Estimated by a model fitted to DFT

The oxygen–nitrogen complex (O_{i}–N_{i}) in tetragonal SrTiO3 was studied in surrogate HSE, where its binding energy (> 0 is attractive) for N_{i} (q = +2) + O_{i} (q = +2) -> (N_{i}–O_{i}) (q = +4) equals 0.17 eV.

Within estimated HSE, the chromium–palladium complex (Cr_{i}–Pd_{Si}) in Si (remark: shallow levels aren't counted) is found to have a (+1/0) level relative to the valence band maximum of 0.36 eV.

The titanium–tellurium complex (Ti_{Ga}–Te_{As}) in gallium arsenide GaAs was studied in surrogate HSE, where its binding energy (> 0 is attractive) for Fermi level at the valence band maximum equals -0.31 eV.

Within ML-predicted r²SCAN, Zr_{i} diffusion in tungsten sulfide WS2 [P6_3/mmc, #194] (bulk 2H, q = +1) is found to have a migration barrier of 1.77 eV.

The lanthanum–indium complex (La_{Zr}–In_{Zr}) in monoclinic ZrO2 [P2_1/c, #14] was studied in ML-predicted HSE (remark: shallow levels aren't counted), where its (0/-2) level relative to the valence band maximum equals 1.31 eV.

The strontium–fluorine complex (Sr_{Ti}–F_{O}) in rutile (TiO2) was studied in estimated HSE (remark: shallow levels aren't counted), where its (+1/-1) level relative to the valence band maximum equals 0.71 eV.

Within estimated HSE, Re on Ga's site next to S on O's site in beta-Ga2O3 [C2/m] is found to have a binding energy (> 0 is attractive) for Re_{Ga} (q = +2) + S_{O} (q = +2) -> (Re_{Ga}–S_{O}) (q = +4) of -0.81 eV.

Within surrogate r²SCAN, diffusion of silicon-site cobalt via silicon vacancies in SiC [P6_3mc, #186] (4H, q = -1) is found to have a migration barrier of 3.67 eV.

The fluorine–cadmium complex (F_{O}–Cd_{Al}) in α-Al2O3 [R-3c, #167] was studied in ML-predicted HSE, where its binding energy (> 0 is attractive) for Cd_{Al} (q = -1) + F_{O} (q = -1) -> (Cd_{Al}–F_{O}) (q = -2) equals 1 eV.

Within ML-estimated HSE, P on Sn's site next to Re on Sn's site in alpha-SnO [P4/nmm] is found to have a binding energy (> 0 is attractive) for Fermi level at the valence band maximum of 0.03 eV.

The lithium–fluorine complex (Li_{i}–F_{i}) in zinc oxide ZnO was studied in ML-HSE (remark: shallow levels aren't counted), where its (+1/0) level relative to the valence band maximum equals 0.15 eV.

Within surrogate HSE, the scandium–nickel complex (Sc_{i}–Ni_{i}) in cubic Sc2O3 is found to have a binding energy (> 0 is attractive) for Fermi level in the middle of the gap of -0.2 eV.

Within ML-estimated HSE, the tin–phosphorus complex (Sn_{Si}–P_{Ge}) in zincblende SiGe (ordered alloy) is found to have a binding energy (> 0 is attractive) for neutral pair from neutral constituents of 0.29 eV.

The strontium–beryllium complex (Sr_{B}–Be_{B}) in cubic BAs was studied in surrogate HSE (remark: shallow levels aren't counted), where its (+1/0) level relative to the valence band maximum equals 0.14 eV.

A boron substitutional on zinc complexed with a tungsten substitutional on indium in IGZO [P2/m] (long-range-ordered alloy) was studied in ML-estimated HSE (remark: shallow levels aren't counted), where its (+4/+3) level relative to the valence band maximum equals 1.87 eV.

Hf on Ga's site next to Te on Sb's site in zinc-blende GaSb [F-43m] was studied in surrogate HSE, where its binding energy (> 0 is attractive) for Fermi level at the conduction band minimum equals 0.19 eV.